These calculated values have been blurred a little, so none is exact

crystal, system, theory, "binding energy E_b (Ca_Al^{-} + N_O^{-} -> (Ca_Al–N_O)^{2-}, positive means attraction) [eV]"
corundum (Al2O3), nitrogen–calcium complex (NO–CaAl), approximate HSE, -1.05